Learned estimates of DFT results for real and hypothetical materials (not simulated directly):

* Al0.25Ga0.75N/In0.0625Ga0.9375N on a (0001) ZnO substrate: ML-HSE06+SOC (remark: this method failed a lab check) conduction band offset E_c(In0.0625Ga0.9375N) − E_c(Al0.25Ga0.75N) -0.42 eV
* AlAs0.4375Sb0.5625/Ge0.875Sn0.125 on In0.5Al0.5As(110): ML-HSE06+SOC (remark: this method failed a lab check) conduction band offset E_c(Ge0.875Sn0.125) − E_c(AlAs0.4375Sb0.5625) -0.64 eV
* Al0.8125Ga0.1875As/GaP0.5Sb0.5 on a (110) Ge substrate: ML-HSE06+SOC (remark: this method failed a lab check) conduction band offset E_c(GaP0.5Sb0.5) − E_c(Al0.8125Ga0.1875As) 0.05 eV
* In0.5Al0.3125Ga0.1875As/Zn0.6875Cd0.3125S0.25Te0.75 on a (001) GaSb substrate: ML-HSE06+SOC (remark: this method failed a lab check) conduction band offset E_c(Zn0.6875Cd0.3125S0.25Te0.75) − E_c(In0.5Al0.3125Ga0.1875As) 0.57 eV
* In0.875Al0.125As/In0.875Ga0.125P on InAs(001): ML-HSE06+SOC (remark: this method failed a lab check) conduction band offset E_c(In0.875Ga0.125P) − E_c(In0.875Al0.125As) 0.30 eV
* GaN/In0.0625Al0.4375Ga0.5N on a (10−10) GaN substrate: ML-HSE06+SOC (remark: this method failed a lab check) conduction band offset E_c(In0.0625Al0.4375Ga0.5N) − E_c(GaN) 0.25 eV
* Al0.8125Ga0.1875N/In0.1875Ga0.8125N on a (10−10) Al0.1875Ga0.8125N substrate: ML-HSE06+SOC (remark: this method failed a lab check) conduction band offset E_c(In0.1875Ga0.8125N) − E_c(Al0.8125Ga0.1875N) -1.35 eV
* Hg0.4375Mg0.5625S/Hg0.4375Zn0.5Mg0.0625S0.875Te0.125 on a (110) GaAs substrate: ML-HSE06+SOC (remark: this method failed a lab check) conduction band offset E_c(Hg0.4375Zn0.5Mg0.0625S0.875Te0.125) − E_c(Hg0.4375Mg0.5625S) -0.20 eV
* Hg0.625Zn0.375Se0.125Te0.875/Hg0.625Cd0.375S0.375Te0.625 on a (001) Zn0.4375Cd0.5625Te substrate: ML-HSE06+SOC (remark: this method failed a lab check) conduction band offset E_c(Hg0.625Cd0.375S0.375Te0.625) − E_c(Hg0.625Zn0.375Se0.125Te0.875) -0.26 eV
* InN/In0.125Al0.4375Ga0.4375N on a (0001) GaN substrate: ML-HSE06+SOC (remark: this method failed a lab check) conduction band offset E_c(In0.125Al0.4375Ga0.4375N) − E_c(InN) 1.45 eV
* In0.1875Al0.8125Sb/InSb on a (001) AlSb substrate: ML-HSE06+SOC (remark: this method failed a lab check) conduction band offset E_c(InSb) − E_c(In0.1875Al0.8125Sb) -0.71 eV
* GaSb/Hg0.375Zn0.625S0.0625Se0.9375 on a (001) GaAs0.625P0.375 substrate: ML-HSE06+SOC (remark: this method failed a lab check) conduction band offset E_c(Hg0.375Zn0.625S0.0625Se0.9375) − E_c(GaSb) -0.56 eV
* Si0.125Ge0.875/Si0.6875Ge0.1875Sn0.125 on Si0.25Ge0.75(110): ML-HSE06+SOC (remark: this method failed a lab check) conduction band offset E_c(Si0.6875Ge0.1875Sn0.125) − E_c(Si0.125Ge0.875) -0.28 eV
* GaAs/Al0.6875Ga0.3125As0.6875Sb0.3125 on In0.0625Al0.9375P(001): ML-HSE06+SOC (remark: this method failed a lab check) conduction band offset E_c(Al0.6875Ga0.3125As0.6875Sb0.3125) − E_c(GaAs) -0.27 eV
* In0.1875Ga0.8125Sb/Zn0.1875Mg0.8125Se on a (001) GaSb substrate: ML-HSE06+SOC (remark: this method failed a lab check) conduction band offset E_c(Zn0.1875Mg0.8125Se) − E_c(In0.1875Ga0.8125Sb) 0.30 eV
* CdS0.3125Te0.6875/InP on a (001) GaSb substrate: ML-HSE06+SOC (remark: this method failed a lab check) conduction band offset E_c(InP) − E_c(CdS0.3125Te0.6875) -0.18 eV